formula	space group	theory	ħω_p [eV]
VGe2Cr	F-43m	ML-r²SCAN	3.24